Learned estimates of DFT results for possibly hypothetical materials (not simulated directly)

Formula, Symmetry, System, Theory, Remark, Result
a-Hf6Se84Te10, -, -, ML-r²SCAN with HSE06's shift, a learned potential made the glass; this method failed a lab check, estimated Tauc optical gap 1.20 eV
Ba2CoWO6 (barium cobalt tungsten oxide), "P21/c, #14", -, ML-r²SCAN+U, -, effective mass of holes 5.6 m_e
BaHfWO6 (barium hafnium tungsten oxide), "P-31c, #163", -, ML-r2SCAN, -, bulk modulus B 94 GPa
amorphous Bi57Se29Sb14, -, -, ML-r²SCAN+rVV10, a learned potential made the glass, density 7.11 g/cc
RhGeTe, "Pbca, #61", substitutional bromine on the tellurium site (BrTe), ML-r²SCAN with HSE06 band edges, further charges may be stable, (+1/0) donor level above the valence band 0.61 eV
Rb2Mo3O10 (rubidium molybdenum oxide), "C2/c, #15", "neutral vacant oxygen site (VO), oxygen-rich environment", ML-r2SCAN, -, defect formation energy 3.57 eV
MoTe2, P-6m2, Co on Te's site, ML-HSE06, further charges may be stable, (+1/0) donor level above the valence band 0.27 eV
SrPt2Ge, P6222, (20-21) surface, ML-r2SCAN, -, surface energy 1.04 J/m^2
Mg6ZrO8 (magnesium zirconium oxide), "Fm-3m, #225", -, ML-r2SCAN, without LO-TO splitting, maximum zone-center phonon frequency (no LO-TO splitting) 666 cm-1
cubic TiC(100)/hexagonal Hf(10-10) interface, -, -, ML-r²SCAN+rVV10, this method failed a lab check, work of separation 3.60 J/m^2
Tl2Mn3Br8 (thallium manganese bromide), "Cc, #9", -, ML-r²SCAN+rVV10, -, effective mass of holes 4.6 m_e
Cs3SrBa2Br9 (cesium strontium barium bromide), "P-3m1, #164", -, ML-r²SCAN+rVV10, -, effective mass of holes 2.82 m_e